{"compound": "Na3Eu2NpCl8F5", "space_group": "Pnma", "method": "ML-r²SCAN", "energy of formation [eV/atom]": -2.9}